Estimates for ideal, clean interfaces

TiSi$_2$(021) [Cmcm] on a RuAl(111) [Pm-3m] substrate | ML-r²SCAN+rVV10 | work of separation 5.01 J m-2
YGa$_2$(10-11) [P6/mmm] on a ScAs(100) [Fm-3m] substrate | ML-r²SCAN+rVV10 | work of separation 1.54 J m-2
CuAu(101) on top of CoSi(110) | ML-r²SCAN+rVV10 (remark: this method has passed no lab check, and failed one on pairs that react) | work of separation 2.49 J m-2
Ni$_3$Si(111) [Pm-3m] on a ScB$_2$(10-11) [P6/mmm] substrate | ML-r²SCAN+rVV10 | work of separation 3.64 J m-2
MgGeAs$_2$(100) [I-42d] on a Rb$_2$HgO$_2$(001) [I4/mmm] substrate | ML-r²SCAN+rVV10 | work of separation 0.64 J m-2
Sb$_2$Te$_3$(0001) [R-3m] on a LaInO$_3$(110) [Pnma] substrate | ML-r²SCAN+rVV10 | work of separation 0.33 J m-2
Fm-3m YSe(100) on Fd-3m ZnFe2O4(100) | ML-r²SCAN+rVV10 (remark: this method failed a lab check: work of separation) | work of separation 2.96 J m-2
Mo$_3$Si(100) [Pm-3n] on a SrPo(100) [Fm-3m] substrate | ML-r²SCAN+rVV10 (remark: this method failed a lab check: work of separation) | work of separation 1.69 J m-2
Fm-3m Cu(111) on P-6m2 MoP(10-10) | ML-r²SCAN+rVV10 | work of separation 3.11 J m-2
Ta$_2$GaC(0001) [P6$_3$/mmc] on a NdGa$_2$(10-11) [P6/mmm] substrate | ML-r²SCAN+rVV10 | work of separation 3.45 J m-2
NbO(110) [Pm-3m] on a Cs(100) [Im-3m] substrate | ML-r²SCAN+rVV10 | work of separation 0.72 J m-2
PdHg(110) [P4/mmm] on a ZnS(110) [F-43m] substrate | ML-r²SCAN+rVV10 (remark: this method failed a lab check: work of separation) | work of separation 0.69 J m-2